Estimates from a network trained on simulations for possibly hypothetical materials (not simulated directly).

formula, symmetry, case, theory, remark, result
TiN(001) on Li2CO3(001) (zabuyelite structure), -, -, ML-r2SCAN+rVV10 with HSE06 band edges, -, electron Schottky barrier 2.0 eV
"Ga–As–Se glass (37 at.% Ga, 17 at.% As and 46 at.% Se)", -, -, ML-r2SCAN+D3, a learned potential made the glass, ΔEf -0.5 eV/atom
MgB₇ (001) [Imma]/CuI (111)A [F4̄3m] heterointerface, -, -, ML-r2SCAN+rVV10 with HSE06 band edges, -, valence band offset of MgB₇ with respect to CuI -0.1 eV
CoC, R-3m, -, ML-r2SCAN+rVV10, -, estimated energy band gap 0.0 eV
ScNi₂Ga on BP (001), -, -, ML-r²SCAN, -, interfacial energy 0.6 J/m2
TiB₂ on SiGe (001), -, -, ML-r²SCAN, -, interfacial energy 2.3 J/m2
SnTi₂O₆, P2/c, (111) facet, ML-r2SCAN+D4, -, γ_surf 1.2 J/m2
CsSbWS4, P21/m, -, ML-r2SCAN+rVV10, -, enthalpy of formation -0.8 eV/atom
Pr₂GaGe₃MoRh₂, Pmm2, -, ML-r²SCAN, -, enthalpy of formation -0.7 eV/atom
UCaRb₂S₄, P3̄, -, ML-r2SCAN+rVV10, -, modulus of rigidity 23 GPa
Al₃Rh₇, C2/m, "neutral Rh-site vacancy, rhodium chemical potential at its upper limit", ML-r²SCAN, -, E_f 1.4 eV
MgRuSn4, I4/mcm, -, ML-r²SCAN, -, bulk modulus B 84 GPa